# ML estimates (not first-principles results)

1. Fm-3m VN(100) on Pmc21 ScAlN2(010) [wurtzite (10-10)]: ML-r2SCAN+rVV10 (remark: this method failed a lab check) work of separation 1.6 J m-2